{"formula": "Sr7LaZn8Ga16Rh8", "sg": "P4/nmm, No. 129", "xc": "ML-r2SCAN meta-GGA", "imaginary dielectric function ε_2 (interband only) at 0.75 eV": 45.7}
{"formula": "Mg2In3Ag2", "sg": "Cmmm, No. 65", "xc": "ML-r2SCAN meta-GGA", "imaginary dielectric function ε_2 (interband only) at 0.75 eV": 74}
{"formula": "Ca2Zr6FeNi3As8", "sg": "P63mc, No. 186", "xc": "ML-r2SCAN meta-GGA", "imaginary dielectric function ε_2 (interband only) at 0.75 eV": 24.8}
{"formula": "La2Pt6Al", "sg": "C2/m, No. 12", "xc": "ML-r2SCAN meta-GGA", "imaginary dielectric function ε_2 (interband only) at 0.75 eV": 37.7}
{"formula": "Ti3Te2O4", "sg": "P3m1, No. 156", "xc": "ML-r2SCAN+rVV10", "imaginary dielectric function ε_2 (interband only) at 0.75 eV": 12.0}
{"formula": "MgTiAgZn", "sg": "F-43m, No. 216", "xc": "ML-r2SCAN meta-GGA", "imaginary dielectric function ε_2 (interband only) at 0.75 eV": 36.7}
{"formula": "Cu2NiS3", "sg": "C2/m, No. 12", "xc": "ML-r2SCAN meta-GGA", "imaginary dielectric function ε_2 (interband only) at 0.75 eV": 37.2}
{"formula": "Rh4AuTi5", "sg": "P4/mmm, No. 123", "xc": "ML-r2SCAN meta-GGA", "imaginary dielectric function ε_2 (interband only) at 0.75 eV": 51}